Estimated by a model fitted to DFT

| formula | method | remark | result |
|---|---|---|---|
| cubic BeS(110)/orthorhombic SrZnO<sub>2</sub>(001) | ML-predicted r2SCAN+rVV10 | - | work of separation per unit area 1.43 J/m² |
| cubic LaSb(100)/tetragonal ZnF<sub>2</sub>(101) | ML-predicted r2SCAN+rVV10 | this method failed a lab check: work of separation | work of separation per unit area 1.17 J/m² |
| HfC(001) (rock salt structure) covered by Ce(111) | ML-predicted r2SCAN+rVV10 | this method has passed no lab check, and failed one on pairs that react | interface separation energy 2.34 J/m² |
| CaF2-type NiSi<sub>2</sub>(111)/cubic Laves phase MgCu<sub>2</sub>(111) | ML-predicted r2SCAN+rVV10 | - | work of separation per unit area 2.84 J/m² |
| cubic LaB<sub>6</sub>(111)/face-centered cubic Ac(111) | ML-predicted r2SCAN+rVV10 | - | work of separation per unit area 1.78 J/m² |
| monoclinic HfZrO<sub>4</sub>(001) [ferroelectric hafnia (100)]/cubic PbTe(100) | ML-predicted r2SCAN+rVV10 | - | work of separation per unit area 0.53 J/m² |
| Pm-3m TmAu(111) on Pmmn Cu3Al(100) | ML-predicted r2SCAN+rVV10 | - | work of separation per unit area 2.6 J/m² |
| B3 BeTe(110)/orthorhombic SrHfO<sub>3</sub>(001) | ML-predicted r2SCAN+rVV10 | - | work of separation per unit area 1.76 J/m² |
| orthorhombic FeB(210)/tetragonal ZrAl<sub>3</sub>(001) | ML-predicted r2SCAN+rVV10 | - | work of separation per unit area 3.44 J/m² |
| tetragonal TaO<sub>2</sub>(100)/orthorhombic TiSi(210) | ML-predicted r2SCAN+rVV10 | - | work of separation per unit area 1.44 J/m² |
| ilmenite-type CaSnO<sub>3</sub>(10-14)/hexagonal LaSeF(10-12) | ML-predicted r2SCAN+rVV10 | - | work of separation per unit area 1.45 J/m² |
| tetragonal Nb<sub>4</sub>O<sub>5</sub>(101)/rhombohedral NaScO<sub>2</sub>(10-14) | ML-predicted r2SCAN+rVV10 | this method failed a lab check: work of separation | work of separation per unit area 1.16 J/m² |
| P-421m BaS3(100) on P3121 Se(10-10) | ML-predicted r2SCAN+rVV10 | - | work of separation per unit area 0.32 J/m² |
| orthorhombic CaAg(010)/CsCl-type HoMg(100) | ML-predicted r2SCAN+rVV10 | - | work of separation per unit area 1.35 J/m² |
| tetragonal TiAl<sub>3</sub>(112)/rhombohedral CaCO<sub>3</sub>(10-14) | ML-predicted r2SCAN+rVV10 | this method failed a lab check: work of separation | work of separation per unit area 0.71 J/m² |
| Im-3m Ta(110) on P-421m AgYTe2(001) | ML-predicted r2SCAN+rVV10 | this method failed a lab check: work of separation | work of separation per unit area 1.9 J/m² |
| tetragonal ZrH<sub>2</sub>(101)/monoclinic ScAl<sub>3</sub>N<sub>4</sub>(010) [wurtzite (11-20)] | ML-predicted r2SCAN+rVV10 | this method failed a lab check: work of separation | work of separation per unit area 1.53 J/m² |
| cubic ZrN(100)/hexagonal MoSe<sub>2</sub>(0001) | ML-predicted r2SCAN+rVV10 | this method failed a lab check: work of separation | work of separation per unit area 0.89 J/m² |
| cubic CoGa(110)/hexagonal LaSeF(10-12) | ML-predicted r2SCAN+rVV10 | this method failed a lab check: work of separation | work of separation per unit area 1.15 J/m² |
| In(101) on SnO2-ended BaSnO3(001) (cubic perovskite structure) | ML-predicted r2SCAN+rVV10 | this method failed a lab check: a work of adhesion's change between two substrates | interface separation energy 1.15 J/m² |
| Fm-3m DyH2(111) on Pnma MoO3(100) | ML-predicted r2SCAN+rVV10 | this method failed a lab check: work of separation | work of separation per unit area 2.4 J/m² |
| anti-K2NiF4-type Ca<sub>4</sub>Bi<sub>2</sub>O(001)/cubic SiC<sub>2</sub>N<sub>4</sub>(100) | ML-predicted r2SCAN+rVV10 | - | work of separation per unit area 0.83 J/m² |
| CaCu5-type ThIr<sub>5</sub>(0001)/cubic TbHg(111) | ML-predicted r2SCAN+rVV10 | - | work of separation per unit area 4.72 J/m² |
| R-3c InBO3(10-11) on F-43m BeS(110) | ML-predicted r2SCAN+rVV10 | - | work of separation per unit area 1.12 J/m² |